Neural-network predictions for known or invented materials:

| crystal | space group | case | method | median τ_ph (heat carriers) [ps] |
|---|---|---|---|---|
| Pd9Sc8S21 | No. 1 | at 300 K | ML-r2SCAN meta-GGA | 15.2 |
| Al2ZnSe2S2 | No. 5 | at 300 K | ML-r2SCAN meta-GGA | 50 |
| Lu2Sr2O5 | No. 46 | at 300 K | ML-r2SCAN meta-GGA | 12.5 |
| BGeTe3 | No. 148 | at 300 K | ML-r2SCAN+rVV10 | 30.4 |
| BaGa2SnS6 | P1 | at 300 K | ML-r2SCAN meta-GGA | 7.3 |
| RbBaScSi3O9 | P21/c | at 300 K | ML-r2SCAN meta-GGA | 8.6 |
| MgGeAsP | I212121 | at 300 K | ML-r2SCAN+rVV10 | 56 |
| BeMgSe2 | No. 8 | at 300 K | ML-r2SCAN meta-GGA | 35.0 |
| NaZn(CO3)F | P-6c2 | at 300 K | ML-r2SCAN meta-GGA | 2.30 |
| Bi3Ag9Te10 | No. 5 | at 300 K | ML-r2SCAN meta-GGA | 10.9 |
| Sn8Te7O | No. 160 | at 300 K | ML-r2SCAN+rVV10 | 6.2 |
| La3AgSnTe7 | R3m | at 300 K | ML-r2SCAN+rVV10 | 11.1 |
| AgSrB9O15 | No. 161 | at 300 K | ML-r2SCAN meta-GGA | 0.91 |
| Tl2ZnGeTe4 | I-42m | at 300 K | ML-r2SCAN+rVV10 | 2.95 |
| LiLa3Y3Al3Se14 | P21/m | at 300 K | ML-r2SCAN+rVV10 | 6.6 |
| Rb2CuU3O11 | R-3c | at 300 K | ML-r2SCAN+U | 4.4 |
| Ba2GeSe2S2 | No. 11 | at 300 K | ML-r2SCAN+rVV10 | 10.8 |
| BaTb2V4O14 | No. 2 | at 300 K | ML-r2SCAN meta-GGA | 5.9 |
| Ca2WH4 | Cmcm | at 300 K | ML-r2SCAN meta-GGA | 16.5 |
| YNaSiS4 | No. 4 | at 300 K | ML-r2SCAN meta-GGA | 3.40 |
| MnZnSi2O6 | No. 15 | at 300 K | ML-r2SCAN+U | 6.4 |
| AlMgLi3Si2O8 | No. 18 | at 300 K | ML-r2SCAN meta-GGA | 14.5 |
| Ba2SrHf3Se9 | Pnma | at 300 K | ML-r2SCAN meta-GGA | 7.5 |
| CaGaBO3F2 | No. 176 | at 300 K | ML-r2SCAN meta-GGA | 2.71 |
| TiK2O2 | No. 14 | at 300 K | ML-r2SCAN+U | 3.78 |
| Mg6BaZnO8 | P4/mmm | at 300 K | ML-r2SCAN meta-GGA | 4.7 |
| K2Mn3V2O11Ti | No. 176 | at 300 K | ML-r2SCAN+U | 4.8 |
| Bi4Te3Se3 | No. 160 | at 300 K | ML-r2SCAN+rVV10 | 25.5 |
| AuFeTl8Se2S6 | No. 62 | at 300 K | ML-r2SCAN+rVV10 | 6.5 |
| Au3TaTeSe3 | R3m | at 300 K | ML-r2SCAN meta-GGA | 45 |
| U3NiK2O11 | No. 167 | at 300 K | ML-r2SCAN+U | 5.8 |
| In2TeSe5 | No. 1 | at 300 K | ML-r2SCAN meta-GGA | 11.8 |